These calculated values have been blurred a little, so none is exact

compound; case; method; remark; result
wurtzite GaN; extra Ga atom between lattice sites next to a single Sc atom replacing Ga; approximate HSE06; "Sc_Ga–Ga_i(+1) has rearranged away from the named sites; the host may rearrange around Sc_Ga–Ga_i(-1)"; energy of the +1/-1 transition above the valence band top 2.88 eV
polar orthorhombic HfO2; Ta-on-Hf substitution with substitutional Sc on the Hf site as its nearest neighbour; approximate HSE06; "some electrons of Sc_Hf–Ta_Hf(-6) may be the host's own; Sc_Hf–Ta_Hf(-6) may not be converged; some electrons of Ta_Hf(-5) may be the host's own; Ta_Hf(-5) may not be converged"; binding energy (positive if they attract) (Sc_Hf(-1) + Ta_Hf(-5) → Sc_Hf–Ta_Hf(-6)) -0.87 eV